Machine-learning estimates, not calculations

[estimated HSE06] hafnium dioxide (HfO₂) [No. 29], Be_Hf–Cu_Hf complex: binding energy (positive if they attract) (Be_Hf(0) + Cu_Hf(0) → Be_Hf–Cu_Hf(0)) = 1.68 eV